In place of calculations or measurements, all entries below give a machine-learned model's estimate of what the named method would yield. Some random noise has been added.

In this work, the defect-pair binding energy for a complex of a single P atom replacing O and one As atom in place of a host O atom at nearest-neighbour separation in Al2O3 (R-3c) (remark: all defects neutral) at the ML-HSE06 level is 2.5 eV.
Note on the nearest-neighbour pair of the Li interstitial and the P_O substitutional defect in quartz-type GeO2: binding energy (cost of moving the two defects far apart, all species neutral) with ML-HSE06 is 2.4 eV.
In the ML-HSE06 description of a single Co atom replacing Zr as a nearest neighbour of the Mg-on-Zr substitution in HfZrO4, the defect-pair binding energy (all species neutral, positive for attraction) is 0.29 eV.
Going by ML-HSE06, the defect-pair binding energy for a defect pair in HfO2 (P21/c) with substitutional Ni on the Hf site next to interstitial Ru (remark: all defects neutral) should be 5.76 eV.
Question: For the Hf_W substitutional defect adjacent to a single S atom replacing Se in WSe2 (P63/mmc), what is the pair stabilization energy (energy saved by combining two neutral defects into a neutral complex) in ML-HSE06? Answer: about 0.55 eV.
The ML-HSE06 defect-defect binding energy for the defect formed when the O monovacancy captures a single Mo interstitial in bixbyite Y2O3 (remark: all defects neutral) is 2.1 eV.
The predicted binding energy (neutral pair relative to its separate neutral parts, positive if bound) for the nearest-neighbour pair of the Li_B substitutional defect and the Co-on-B substitution in bulk hexagonal BN, using ML-HSE06, is 1.4 eV.
Based on ML-HSE06, the binding energy for the nearest-neighbour pair of Sb occupying one Ge site and one Se atom in place of a host O atom in quartz-type GeO2 (remark: all defects neutral) is estimated at -0.3 eV.
For reference, the ML-HSE06 neutral-pair binding energy for a defect pair in SrTiO3 (I4/mcm) with one Pt atom in place of a host Ti atom next to an empty Ti lattice site is 0.3 eV.
As for a complex of one Ru atom in an interstitial position and one Zn atom in an interstitial position at nearest-neighbour separation in InP (F-43m), the binding energy (neutral pair relative to its separate neutral parts, positive if bound) with ML-HSE06 comes out at about 1.3 eV.
As for an extra Zr atom between lattice sites and Cr occupying one Al site in adjacent positions in the θ-Al2O3 lattice (remark: all defects neutral), the defect-defect binding energy with ML-HSE06 comes out at 3.9 eV.
